Predictions of a model fitted to DFT for possibly hypothetical materials (not calculations):

We ran ML-r²SCAN on NiTm2Te4 in C2/m, monoclinic and found that its Fermi-level density of states is 0.199 per eV per atom. We ran ML-r²SCAN on Y2MgRh4Si3 in P-4m2 and found that its Fermi-level density of states is 0.587 per eV per atom. When BaMgNi2Au2 in P-3m1, trigonal is calculated with ML-r²SCAN, the Fermi-level density of states is 0.526 per eV per atom. When CuRhGe2 in P4/mmm, tetragonal is calculated with ML-r²SCAN, the Fermi-level density of states is 0.366 per eV per atom.